ZnCdSi2As4 (I-4), As vacancy; ML-DFT-HSE06 (remark: further charges may be stable); transition level above valence band (0/-1) 0.59 eV
ThCl4 (I41/amd), Mn on Th's site; ML-r2SCAN+rVV10 with HSE06 band edges (remark: further charges may be stable); transition level above valence band (0/-1) 1.55 eV
LiGeSe2 (P-1), Sc(Li); ML-DFT-HSE06 (remark: further charges may be stable); transition level above valence band (0/-1) 1.93 eV
AgCd2InS4 (I-42m), N on S's site; ML-DD-RSH-CAM (remark: further charges may be stable); transition level above valence band (0/-1) 1.12 eV
Ca2NBr (R-3m), Br vacancy; ML-r2SCAN with HSE06 band edges (remark: further charges may be stable); transition level above valence band (0/-1) 2.89 eV
ZnBeSe2 (P3m1), V(Zn); ML-r2SCAN+rVV10 with HSE06 band edges (remark: further charges may be stable); transition level above valence band (0/-1) 0.49 eV
Ba6CdZr(BO3)6 (R-3), V(B); ML-DFT-HSE06 (remark: further charges may be stable); transition level above valence band (0/-1) 2.25 eV
MgCdZn2Se4 (I-42m), Li on Zn's site; ML-r2SCAN+rVV10 with HSE06 band edges (remark: further charges may be stable); transition level above valence band (0/-1) 0.31 eV
Na2MgSi5O12 (P2/c), Li(Mg); ML-DD-RSH-CAM (remark: further charges may be stable); transition level above valence band (0/-1) 2.89 eV
Ti3Sn7O20 (Cmmm), Fe(Sn); ML-r2SCAN with HSE06 band edges (remark: further charges may be stable); transition level above valence band (0/-1) 1.28 eV
Sb2Te2S (R-3m), Ba(S); ML-DFT-HSE06 (remark: further charges may be stable); transition level above valence band (0/-1) 0.29 eV
Cu2MoS4 (P-42m), In(Mo); ML-r2SCAN+rVV10 with HSE06 band edges (remark: further charges may be stable); transition level above valence band (0/-1) 0.98 eV
ordered Hf0.5Ti0.5O2 (P2/c), As(Ti); ML-DD-RSH-CAM (remark: further charges may be stable); transition level above valence band (0/-1) 4.42 eV
K3Cd2ReGe2O11 (P-31m), Li(Cd); ML-DFT-HSE06 (remark: further charges may be stable); transition level above valence band (0/-1) 0.98 eV
ordered Hg0.5Cd0.5O (R-3m), N(O); ML-DFT-HSE06 (remark: further charges may be stable); transition level above valence band (0/-1) 1.59 eV
Ba2B4Se13 (P21/c), As(Se); ML-DFT-HSE06 (remark: further charges may be stable); transition level above valence band (0/-1) 0.79 eV
Ca4Nb2O9 (P21/c), Ru on Nb's site; ML-DD-RSH-CAM (remark: further charges may be stable); transition level above valence band (0/-1) 2.82 eV
TlSbF6 (R-3m), Tl(F); ML-DFT-HSE06 (remark: further charges may be stable); transition level above valence band (0/-1) 4.30 eV
KBeScSe3 (Cmcm), O(Se); ML-DD-RSH-CAM (remark: further charges may be stable); transition level above valence band (0/-1) 2.88 eV
CuCdGaTe3 (Cm), V(Cu); ML-DFT-HSE06 (remark: further charges may be stable); transition level above valence band (0/-1) 0.05 eV
N2O5 (Cm), P(N); ML-DFT-HSE06 (remark: further charges may be stable); transition level above valence band (0/-1) 4.01 eV
alumotantite (AlTaO4), W(Ta); ML-DFT-HSE06 (remark: further charges may be stable); transition level above valence band (0/-1) 4.00 eV
chalcopyrite Ga0.5Al0.5P, Bi(Ga); ML-r2SCAN with HSE06 band edges (remark: further charges may be stable); transition level above valence band (0/-1) 2.19 eV
AuAsO4 (C2/c), C(As); ML-DFT-HSE06 (remark: further charges may be stable); transition level above valence band (0/-1) 1.52 eV
Sr6SeS5 (C2/m), Y(Sr); ML-DFT-HSE06 (remark: further charges may be stable); transition level above valence band (0/-1) 3.59 eV
AlB2P3 (Imm2), Si(P); ML-r2SCAN with HSE06 band edges (remark: further charges may be stable); transition level above valence band (0/-1) 0.28 eV
BaLa4Si3O13 (P63), La(Si); ML-r2SCAN with HSE06 band edges (remark: further charges may be stable); transition level above valence band (0/-1) 1.53 eV
GaIn2N3 (Cc), Cr(Ga); ML-r2SCAN with HSE06 band edges (remark: further charges may be stable); transition level above valence band (0/-1) 1.72 eV
Sr2GeAs2 (P21/c), As vacancy; ML-r2SCAN+rVV10 with HSE06 band edges (remark: further charges may be stable); transition level above valence band (0/-1) 0.72 eV
Ca2SiS4 (Pnma), F(S); ML-DFT-HSE06 (remark: further charges may be stable); transition level above valence band (0/-1) 3.05 eV
Co3O4 (P42/mbc), O vacancy; ML-r2SCAN with HSE06 band edges (remark: further charges may be stable); transition level above valence band (0/-1) 2.11 eV
Ba2ScTaO6 (Fm-3m), Te(O); ML-r2SCAN with HSE06 band edges (remark: further charges may be stable); transition level above valence band (0/-1) 3.93 eV